Estimated by a model fitted to DFT

Crystal & Functional & Work of separation [J/m2] \\
\hline
L21 Co$_2$FeAl(100) on top of cubic Yb(100) & surrogate r2SCAN+rVV10 & 2.37 \\
tetragonal NbP(101) on top of cubic ZrC(100) & surrogate r2SCAN+rVV10 & 2.19 \\
tetragonal Ti$_4$O$_5$(101) on top of hexagonal Ti(0001) & surrogate r2SCAN+rVV10 & 4 \\
P63/mmc Ta2GaC(0001) on Fd-3m MgCu2(110) & surrogate r2SCAN+rVV10 & 3.93 \\